Pm-3m SrZrO3(100) on R-3m Al4C3(0001) / ML-r2SCAN+rVV10 with HSE06 band edges / valence band discontinuity ΔE_v (positive if higher in SrZrO3) -2.5 eV
LiOH (001)/SrF2 (110) heterojunction / ML-r2SCAN+rVV10 with HSE06 band edges / valence band discontinuity ΔE_v (positive if higher in LiOH) 1.9 eV
InP (110)/MgSe (100) heterojunction / ML-r2SCAN+rVV10 with HSE06 band edges / valence band discontinuity ΔE_v (positive if higher in InP) 0.5 eV
P3121 Te(10-10) on R3m MoS2(0001) / ML-r2SCAN+rVV10 with HSE06 band edges / valence band discontinuity ΔE_v (positive if higher in Te) 0.9 eV
Sb2TeSe2 (0001)/SiS2 (010) heterojunction / ML-r2SCAN+rVV10 with HSE06 band edges / valence band discontinuity ΔE_v (positive if higher in Sb2TeSe2) 2.0 eV
F-43m AlP(110) on R-3m Ba3As2O8(0001), fit 2 / ML-r2SCAN+rVV10 with HSE06 band edges / valence band discontinuity ΔE_v (positive if higher in AlP) -0.3 eV
AlN (10-10)/Ge (100) heterojunction / ML-r2SCAN+rVV10 with HSE06 band edges / valence band discontinuity ΔE_v (positive if higher in AlN) -3.0 eV
BaTe3 (100)/LuPO4 (100) heterojunction / ML-r2SCAN+rVV10 with HSE06 band edges / valence band discontinuity ΔE_v (positive if higher in BaTe3) 3.3 eV
C2/m Zn2V2O7(110) on Fm-3m CaF2(111) / ML-r2SCAN+rVV10 with HSE06 band edges / valence band discontinuity ΔE_v (positive if higher in Zn2V2O7) 2.1 eV
rhombohedral InSe (0001)/AgInTe2 (001) heterojunction / ML-r2SCAN+rVV10 with HSE06 band edges / valence band discontinuity ΔE_v (positive if higher in InSe) 0.1 eV
GeSe (001)/monoclinic Ga2O3 (100) heterojunction, coincidence cell 2 / ML-r2SCAN+rVV10 with HSE06 band edges / valence band discontinuity ΔE_v (positive if higher in GeSe) 2.9 eV
Fm-3m LiBr(100) on C2/c CaGa4O7(110) / ML-r2SCAN+rVV10 with HSE06 band edges / valence band discontinuity ΔE_v (positive if higher in LiBr) 0.8 eV